Estimated by a model fitted to DFT

Task: estimate the estimated r²SCAN+rVV10 result for cubic HoHg (111) on tetragonal CoGa<sub>3</sub> (001).
Answer: ideal work of separation (W<sub>sep</sub>) 2.8 J m-2

Q: What does estimated r²SCAN+rVV10 give for monoclinic TaON (111) on orthorhombic YCuS<sub>2</sub> (100)?
A: The ideal work of separation (W<sub>sep</sub>) is 1.29 J m-2.

Q: What does estimated r²SCAN+rVV10 give for cubic Nb<sub>3</sub>Pt (110) on cubic YMg (110)?
A: The ideal work of separation (W<sub>sep</sub>) is 3.47 J m-2.

Q: What does estimated r²SCAN+rVV10 give for TaN (10-10) [P-6m2] on trigonal AgScSe<sub>2</sub> (10-10) (remark: this method failed a lab check: work of separation)?
A: The ideal work of separation (W<sub>sep</sub>) is 0.35 J m-2.

Task: estimate the estimated r²SCAN+rVV10 result for P6/mmm ScB2(10-11) on Fd-3m ScNi2(100).
Answer: ideal work of separation (W<sub>sep</sub>) 3.47 J m-2

Q: What does estimated r²SCAN+rVV10 give for hexagonal Tb (0001) on 6H SiC (0001)A (remark: this method failed a lab check: work of separation)?
A: The ideal work of separation (W<sub>sep</sub>) is 4.62 J m-2.

Task: estimate the estimated r²SCAN+rVV10 result for orthorhombic Y<sub>3</sub>Ge<sub>4</sub> (001) on tetragonal MnGa (001).
Answer: ideal work of separation (W<sub>sep</sub>) 2.59 J m-2

Q: What does estimated r²SCAN+rVV10 give for tetragonal Nb<sub>3</sub>Si<sub>2</sub> (110) on trigonal La<sub>2</sub>O<sub>3</sub> (0001) (remark: this method failed a lab check: work of separation)?
A: The ideal work of separation (W<sub>sep</sub>) is 1.75 J m-2.

Task: estimate the estimated r²SCAN+rVV10 result for cubic TaC (100) on hexagonal Ti<sub>2</sub>InN (0001).
Answer: ideal work of separation (W<sub>sep</sub>) 4 J m-2

Task: estimate the estimated r²SCAN+rVV10 result for hexagonal NbB<sub>2</sub> (0001) on cubic YIr<sub>2</sub> (100).
Answer: ideal work of separation (W<sub>sep</sub>) 4.86 J m-2

Q: What does estimated r²SCAN+rVV10 give for tetragonal TiAl<sub>3</sub> (101) on cubic ScRh<sub>3</sub> (100)?
A: The ideal work of separation (W<sub>sep</sub>) is 5.18 J m-2.

Task: estimate the estimated r²SCAN+rVV10 result for cubic Co<sub>2</sub>MnSi (110) on cubic LaRh<sub>2</sub> (100).
Answer: ideal work of separation (W<sub>sep</sub>) 3.31 J m-2